Estimated by a model fitted to DFT

FePt(101)/SrTe(100) interface; surrogate r²SCAN+rVV10 (remark: this method failed a lab check: work of separation); interfacial work of separation 1.2 J/m2
F-43m SiGe(110) on R-3m SnSb2Te4(0001); surrogate r²SCAN+rVV10; interfacial work of separation 0.61 J/m2
KF(100)/orthorhombic SrZrO3(010) interface; surrogate r²SCAN+rVV10; interfacial work of separation 0.77 J/m2
NbO(100)/LaBi(100) interface; surrogate r²SCAN+rVV10; interfacial work of separation 1.58 J/m2